Estimated by a model fitted to DFT

Formula, Space group, Case, Method, Result
3C-SiC, F-43m, B_C substitution next to germanium substituting for carbon, estimated HSE06, binding energy (positive if they attract) (B_C(0) + Ge_C(0) → B_C–Ge_C(0)) 0.59 eV
HfO2, Pca21, Sr replacing a Hf atom next to interstitial Mn, ML-HSE06, binding energy associated with Sr_Hf(-2) + Mn_i(-2) → Sr_Hf–Mn_i(-4) -0.19 eV
α-GaN, -, nearest-neighbor pair of I at a N site and F substituting for N, ML-predicted HSE06, binding energy (positive if they attract) (between neutral defects) 1.07 eV
α-Al2O3, -, Fe on Al's site next to Fe on Al's site, estimated HSE06, binding energy associated with Fe_Al(-1) + Fe_Al(0) → Fe_Al–Fe_Al(-1) 0.39 eV
β-Ga2O3, -, 1NN complex of Re substituting for Ga with Zn occupying one Ga site, estimated HSE06, binding energy of the pair in charge state +1 0.92 eV
monoclinic ZrO2, -, C_O-Cd_Zr pair, estimated HSE06, energy gain upon C_O(+2) + Cd_Zr(-2) → C_O–Cd_Zr(0) 1.91 eV